Machine-learning estimates, not calculations

According to ML-r²SCAN+rVV10, Co2MnAl (100) on a SrNbO3 (010) substrate has an ideal work of separation of 3.49 J m-2.
At the ML-r²SCAN+rVV10 level, LaAsTe (001) on a Si3Ge (112) [diamond structure (110)] substrate shows an ideal work of separation of 1.22 J m-2.